| Compound | Method | Remark | Conduction-band offset (Si0.6Al0.4O1.8 minus Ge) [eV] |
|---|---|---|---|
| Ge with an a-Si0.6Al0.4O1.8 overlayer | ML-r2SCAN with hybrid band edges, after melting in r2SCAN | this method failed a lab check | 4.1 |